Within ML-r2SCAN+rVV10, Na2SnCl6 (Fm-3m, no. 225) is found to have a rate of change of the band gap with pressure of -88 meV/GPa.
Ca3ZnTe4 (P4/mmm, no. 123) was studied in ML-r2SCAN+rVV10 shifted to the HSE06 gap, where its long-wavelength index of refraction equals 2.69.
Cu2ZnSi (Amm2, no. 38) was studied in ML-r²SCAN, where its calculated density equals 6.99 g/cc.
amorphous Zr86Hf14 oxide was studied in ML-r2SCAN+rVV10 (remark: a learned potential made the glass), where its average cation coordination equals 6.57.
the interface between Ni (111) and Mo2B (101) was studied in ML-r2SCAN+rVV10 (remark: this method failed a lab check), where its W_adh (upper limit 2 × metal surface energy) equals 4.64 J/m².
Within ML-r²SCAN, Ca5Cu2As (I4/mcm, no. 140) (remark: probably metallic, and in good metals electrons carry most of the heat) is found to have a minimum lattice thermal conductivity of 0.585 W m⁻¹ K⁻¹.
Within ML-r²SCAN, Na2Ca2In3P5 (F-43m) is found to have a polaronic binding energy of a conduction electron of 16 meV.
PaCoAs (Pmmm, no. 47) was studied in ML-r²SCAN, where its elastic tensor component C11 equals 246 GPa.
C14H28Al4B2Br14N4 (P-1) was studied in ML-r2SCAN+rVV10, where its mean atomic volume equals 14.6 Å³ per atom.
Within ML-HSE06, EuBiTh2O4 (P4/mmm, no. 123) is found to have a mean atomic volume of 19.0 Å³ per atom.
An Yb(Zn) center in Sr2Zn2O2SeS (P3m1, no. 156) (at the chemical potential limit most favorable to the defect) was studied in ML-r2SCAN with HSE06 band edges (remark: further charges may be stable), where its charge-state 0 formation energy (EF at the VB maximum) equals 1.78 eV.
AuRh4Pt4 (I4/mmm, no. 139) was studied in ML-r²SCAN, where its interband part of Im ε(ω) at a photon energy of 2 eV equals 25.5.